Surrogate-model predictions

formula; system; theory; result
monoclinic HfO2; Mn interstitial next to Ta on the Hf sublattice; estimated HSE06; binding energy (Fermi level at mid-gap) -0.01 eV
3C-SiC; B_C-Ge_C pair; estimated HSE06; binding energy evaluated at mid-gap 0.14 eV